{"compound": "AlAs/Al0.875Ga0.125As0.0625Sb0.9375 heterostructure, strained to InP (001)", "method": "ML-HSE06 + SOC", "remark": "this method failed a lab check", "valence band step from Al0.875Ga0.125As0.0625Sb0.9375 to AlAs [eV]": -0.89}
{"compound": "In0.375Ga0.625As0.5625P0.4375/In0.75Ga0.25As0.3125P0.6875 heterostructure, strained to GaAs (001)", "method": "ML-HSE06 + SOC", "remark": "this method failed a lab check", "valence band step from In0.75Ga0.25As0.3125P0.6875 to In0.375Ga0.625As0.5625P0.4375 [eV]": 0.03}
{"compound": "In0.3125Al0.6875As0.5Sb0.5/Al0.125Ga0.875Sb on In0.875Al0.125As(110)", "method": "ML-HSE06 + SOC", "remark": "this method failed a lab check", "valence band step from Al0.125Ga0.875Sb to In0.3125Al0.6875As0.5Sb0.5 [eV]": -0.60}
{"compound": "GaP0.5As0.5/Al0.5Ga0.5As0.375Sb0.625 heterostructure, strained to GaAs (001)", "method": "ML-HSE06 + SOC", "remark": "this method failed a lab check", "valence band step from Al0.5Ga0.5As0.375Sb0.625 to GaAs0.5P0.5 [eV]": -0.73}